Values estimated by a neural network for real and hypothetical materials

1. PdF2 in Pbcn: ML-r2SCAN elastic anisotropy (universal index) 3.5
2. Co2Pd3Ge2 in C2/m: ML-r2SCAN elastic anisotropy (universal index) 2.44
3. AuAg2Sb in P4/mmm: ML-r2SCAN elastic anisotropy (universal index) 1.84
4. BiMgCoSr in P4/nmm: ML-r²SCAN+rVV10 elastic anisotropy (universal index) 0.73
5. Cu2RhMgSc4 in R-3m: ML-r2SCAN elastic anisotropy (universal index) 0.49
6. Pt4Sn6Ag5Al5Ca5 in I-4m2: ML-r2SCAN elastic anisotropy (universal index) 0.147
7. Mg2Y3Ba3H4Cl19 in C2/c: ML-r²SCAN+rVV10 elastic anisotropy (universal index) 0.40
8. Ga5WSi4 in P4/mmm: ML-r2SCAN elastic anisotropy (universal index) 0.97
9. CaTi63 in Fmm2: ML-r2SCAN elastic anisotropy (universal index) 0.275
10. SrMgAl in Pbcm: ML-r2SCAN elastic anisotropy (universal index) 0.47
11. IrPd3 in Pmmn: ML-r2SCAN elastic anisotropy (universal index) 0.62
12. PtRhCu2 in Pnma: ML-r2SCAN elastic anisotropy (universal index) 0.78
13. Pt2V2Ca in I4/mmm: ML-r2SCAN elastic anisotropy (universal index) 0.215
14. BiAu2BaP in P21/m: ML-r²SCAN+rVV10 elastic anisotropy (universal index) 0.61
15. Sr6Mg2Al3Ga27Cu3 in P4/mmm: ML-r2SCAN elastic anisotropy (universal index) 0.35
16. Sr4Co3Ag in P4/mmm: ML-r2SCAN elastic anisotropy (universal index) 0.247
17. EuPO4 in I41/a: ML-r2SCAN elastic anisotropy (universal index) 0.55
18. Cu15Ti4P7Se36 in I4mm: ML-r2SCAN elastic anisotropy (universal index) 0.37
19. Ga2Pd5 in C2/m: ML-r2SCAN elastic anisotropy (universal index) 1.01
20. Bi6NiInTe6 in C2/m: ML-r²SCAN+rVV10 elastic anisotropy (universal index) 2.20
21. Lu8BCS4 in P-1: ML-r2SCAN elastic anisotropy (universal index) 0.36
22. Y4NIr3 in Pmm2: ML-r2SCAN elastic anisotropy (universal index) 0.64
23. In2Cr3Al2Ba3Se13 in C2: ML-r2SCAN elastic anisotropy (universal index) 0.47
24. Pt6NbTiLa10 in Immm: ML-r2SCAN elastic anisotropy (universal index) 0.33
25. Ba4Te3 in I-43d: ML-r²SCAN+rVV10 elastic anisotropy (universal index) 0.260
26. Pd7In7Ta5Li14S30 in P-1: ML-r2SCAN elastic anisotropy (universal index) 0.92
27. USi4S8 in C2/m: ML-r2SCAN elastic anisotropy (universal index) 3.2
28. V2Ta5K3GeO20 in P4/mbm: ML-r²SCAN+U elastic anisotropy (universal index) 0.31
29. BeNi2B21Mo7 in P-4m2: ML-r2SCAN elastic anisotropy (universal index) 0.130
30. O5Si2Sb in I4/mcm: ML-r2SCAN elastic anisotropy (universal index) 5.5
31. Pd8Pt in I4/mmm: ML-r2SCAN elastic anisotropy (universal index) 1.07
32. Mg2Al3Si3Ni4 in R3m: ML-r2SCAN elastic anisotropy (universal index) 0.35